{"compound": "Sr2TaFe4Sn4Ir3", "space_group": "P-4m2", "method": "ML-r2SCAN meta-GGA", "imaginary part of the dielectric constant due to interband transitions at 2 eV": 16.7}
{"compound": "Zr3Mn2Rh8Si4Sn", "space_group": "P3m1", "method": "ML-r2SCAN meta-GGA", "E_coh [eV per atom]": 5.83}
{"compound": "CsCdP3O9", "space_group": "Pnma", "system": "In_Cd defect, at the chemical potential limit most favorable to the defect", "method": "ML-r2SCAN with HSE06 band edges", "remark": "further charges may be stable", "defect formation energy ΔHD,q (q = -1, EF = EV) [eV]": 6.55}
{"compound": "CsK4NaIn2NHS5", "space_group": "P1", "method": "ML-r2SCAN+rVV10", "lower limit of lattice thermal conductivity [W/m-K]": 0.486}
{"compound": "Cu4O(PO4)2", "space_group": "Pnma", "method": "ML-r2SCAN shifted to the HSE06 gap", "optical anisotropy Δn (589 nm)": 0.134}
{"compound": "CaNa2Bi3", "space_group": "C2/c", "method": "ML-r2SCAN+rVV10", "imaginary part of the dielectric constant due to interband transitions at 0.5 eV": 43.2}
{"compound": "CsBiSe2", "space_group": "Imm2", "method": "ML-r2SCAN+SOC", "spin-splitting coefficient αCB [eV Å]": 0.7599}
{"compound": "LiSrLaAs2", "space_group": "P63mc", "method": "ML-r2SCAN+rVV10", "predicted band gap volume deformation potential [eV]": 2.21}
{"compound": "AgYS2", "space_group": "R3m", "method": "ML-r2SCAN meta-GGA", "energy difference between the first and second conduction bands [eV]": 1.52}
{"compound": "Y2OVN4", "space_group": "P-1", "method": "ML-r2SCAN meta-GGA", "maximum local magnetic moment [μB]": 0.53}
{"compound": "CaGeBPd5", "space_group": "C2/m", "method": "ML-r2SCAN meta-GGA", "real part of the dielectric constant at a wavelength of 633 nm": -1.3}
{"compound": "Mg4Rh7P6", "space_group": "Im-3m", "method": "ML-r2SCAN meta-GGA", "imaginary part of the dielectric constant due to interband transitions at 1 eV": 21.8}